Output of a DFT surrogate (not calculations)

RbNpNb2O8 (space group No. 12)
functional: ML-r²SCAN
ΔE to next CB (same spin): 0.19 eV